Estimated by a model fitted to DFT

Q: What does ML-estimated r2SCAN+rVV10 give for Pmn21 WTe2(001) on P63/mmc Dy(0001)?
A: The work per unit area to separate the interface into two free surfaces is 1.73 J/m^2.

Q: What does ML-estimated r2SCAN+rVV10 give for B13C2(01-12) grown on Ge2ON2(110) (remark: this method failed a lab check: work of separation)?
A: The work per unit area to separate the interface into two free surfaces is 3.91 J/m^2.

Q: What does ML-estimated r2SCAN+rVV10 give for iron(100) grown on magnesium orthogermanate (110) (remark: this method failed a lab check: work of separation)?
A: The work per unit area to separate the interface into two free surfaces is 1.95 J/m^2.

Task: estimate the ML-estimated r2SCAN+rVV10 result for thorium monoselenide (100) grown on tetragonal molybdenum dioxide (001).
Answer: work per unit area to separate the interface into two free surfaces 2.49 J/m^2